Estimated by a model fitted to DFT

| Crystal | Method | Remark | Result |
|---|---|---|---|
| MgCu2-type ScNi₂(100)/trigonal TiSe₂(0001) junction | ML-r2SCAN+rVV10 | - | separation work 1.99 J m-2 |
| tetragonal PrOBr(001)/cubic GaP(110) junction | ML-r2SCAN+rVV10 | - | separation work 0.2 J m-2 |
| Pm-3m CuAu3(111) on P4/mmm SrNb4O6(001) | ML-r2SCAN+rVV10 | - | separation work 1.5 J m-2 |
| tetragonal CoSn₂(100)/cubic HoTl(111) junction | ML-r2SCAN+rVV10 | - | separation work 2.16 J m-2 |
| tetragonal Mo₂N(101)/chalcopyrite-type ZnSnSb₂(110) junction | ML-r2SCAN+rVV10 | this method failed a lab check: work of separation | separation work 3.05 J m-2 |
| Cmcm TaB(001) on Fm-3m ScSb(100) | ML-r2SCAN+rVV10 | - | separation work 2.51 J m-2 |
| L12 VRh₃(111)/cubic Ir(100) junction | ML-r2SCAN+rVV10 | - | separation work 5.59 J m-2 |
| cubic PdCu₃(110)/cubic CuI(110) junction | ML-r2SCAN+rVV10 | this method failed a lab check: work of separation | separation work 1.38 J m-2 |
| Cr(110) on CeO2(110) (fluorite structure) | ML-r2SCAN+rVV10 | this method failed a lab check: a work of adhesion's change between two substrates | ideal work of separation (W_sep) 2.74 J m-2 |
| cubic YH₂(111)/orthorhombic RuAs₂(001) junction | ML-r2SCAN+rVV10 | this method failed a lab check: work of separation | separation work 2.27 J m-2 |
| P63/mmc Co(0001) on P4/mmm MnPd(110) | ML-r2SCAN+rVV10 | - | separation work 3.78 J m-2 |
| cubic perovskite RbGeI₃(110)/monoclinic TiS₃(10-1) junction | ML-r2SCAN+rVV10 | - | separation work 0.2 J m-2 |
| trigonal TiSe₂(0001)/cubic PtSn₂(111) junction | ML-r2SCAN+rVV10 | - | separation work 0.56 J m-2 |
| Rh(001) on PbF₂(111) (fluorite type) | ML-r2SCAN+rVV10 | this method failed a lab check: a work of adhesion's change between two substrates | ideal work of separation (W_sep) 0.98 J m-2 |
| Pnma Fe3C(010) on P63/mmc SrAgP(0001) | ML-r2SCAN+rVV10 | this method failed a lab check: work of separation | separation work 2.21 J m-2 |
| Al(001) on TiO2(100) (rutile structure) | ML-r2SCAN+rVV10 | this method failed a lab check: a work of adhesion's change between two substrates | ideal work of separation (W_sep) 1.19 J m-2 |
| hexagonal TiB₂(10-11)/cubic GaSb(100) junction | ML-r2SCAN+rVV10 | this method failed a lab check: work of separation | separation work 1.86 J m-2 |
| CrB-type TaB(001)/cubic BeSe(110) junction | ML-r2SCAN+rVV10 | this method failed a lab check: work of separation | separation work 1.4 J m-2 |
| tetragonal CoPt(101)/orthorhombic CaSO₄(100) junction | ML-r2SCAN+rVV10 | this method failed a lab check: work of separation | separation work 0.44 J m-2 |
| fcc Cu(100)/hexagonal SrPd₅(10-10) junction | ML-r2SCAN+rVV10 | - | separation work 3.36 J m-2 |
| tetragonal MoB(001)/orthorhombic AlO₂H(100) junction | ML-r2SCAN+rVV10 | this method failed a lab check: work of separation | separation work 0.39 J m-2 |
| orthorhombic Nb₂B₃(010)/tetragonal BaAu₂O₄(100) junction | ML-r2SCAN+rVV10 | this method failed a lab check: work of separation | separation work 4.74 J m-2 |
| CuAu-I-type MnPt(101)/tetragonal Ti₂N(110) junction | ML-r2SCAN+rVV10 | - | separation work 3.77 J m-2 |
| orthorhombic ScGe₂(001)/tetragonal Pd₄Se(110) junction | ML-r2SCAN+rVV10 | - | separation work 3.58 J m-2 |